Q: What does ML-r2SCAN give for ZrS in #194?
A: The ε_2^inter(1 eV) is 34.6.

Task: estimate the ML-r2SCAN result for Cu2Ba in #141.
Answer: ε_2^inter(1 eV) 28.4